Estimates for ideal, clean interfaces

{"compound": "Pm-3m YAg(100) on P42/mnm MgH2(110)", "method": "ML-r2SCAN+rVV10", "remark": "this method failed a lab check: work of separation", "interface separation energy [J m⁻²]": 1.61}
{"compound": "WC(11-20) [P-6m2]/HfO2(100) [P4_2/nmc] stack", "method": "ML-r2SCAN+rVV10", "remark": "this method failed a lab check: work of separation", "interface separation energy [J m⁻²]": 2.53}
{"compound": "R-3m NaTlO2(10-14) on Fm-3m CdO(100)", "method": "ML-r2SCAN+rVV10", "interface separation energy [J m⁻²]": 1.49}
{"compound": "CuTe(001) [Pmmn]/Tc(0001) [P6_3/mmc] stack", "method": "ML-r2SCAN+rVV10", "interface separation energy [J m⁻²]": 1.76}
{"compound": "TaTe2(20-1) [C2/m]/CaZn2As2(0001) [P-3m1] stack", "method": "ML-r2SCAN+rVV10", "remark": "this method failed a lab check: work of separation", "interface separation energy [J m⁻²]": 0.44}
{"compound": "R-3m Y2C(10-14) on Im-3m K(110)", "method": "ML-r2SCAN+rVV10", "interface separation energy [J m⁻²]": 0.5}
{"compound": "KBr(110) [Fm-3m]/CaIr2P2(10-10) [P3_221] stack", "method": "ML-r2SCAN+rVV10", "interface separation energy [J m⁻²]": 0.63}
{"compound": "F-43m GaP(111)B on R-3m NaHoS2(0001)", "method": "ML-r2SCAN+rVV10", "interface separation energy [J m⁻²]": 0.87}
{"compound": "V2AlC(0001) [P6_3/mmc]/YOF(0001) [R-3m] stack", "method": "ML-r2SCAN+rVV10", "remark": "this method failed a lab check: work of separation", "interface separation energy [J m⁻²]": 0.78}
{"compound": "Cmcm Pd3Te2(010) on Pnma Co2Si(100)", "method": "ML-r2SCAN+rVV10", "interface separation energy [J m⁻²]": 3}
{"compound": "LaPd3(110) [Pm-3m]/TaN(100) [Fm-3m] stack", "method": "ML-r2SCAN+rVV10", "interface separation energy [J m⁻²]": 2.16}
{"compound": "GaAs(110) [F-43m]/NaInSe2(10-14) [R-3m] stack", "method": "ML-r2SCAN+rVV10", "interface separation energy [J m⁻²]": 0.5}
{"compound": "WSi2(110) [I4/mmm]/ZnS(100) [F-43m] stack", "method": "ML-r2SCAN+rVV10", "remark": "this method failed a lab check: work of separation", "interface separation energy [J m⁻²]": 1.28}
{"compound": "Ag(100) [Fm-3m]/AlInP2(100) [P-4m2] [zincblende (110)] stack", "method": "ML-r2SCAN+rVV10", "remark": "this method failed a lab check: work of separation", "interface separation energy [J m⁻²]": 1.25}
{"compound": "NiMnSb(110) [F-43m]/Sr2Nb2O7(010) [Cmc2_1] stack", "method": "ML-r2SCAN+rVV10", "remark": "this method failed a lab check: work of separation", "interface separation energy [J m⁻²]": 1.34}
{"compound": "TbMg(100) [Pm-3m]/Gd3BiO3(100) [C2/m] stack", "method": "ML-r2SCAN+rVV10", "remark": "this method failed a lab check: work of separation", "interface separation energy [J m⁻²]": 1.96}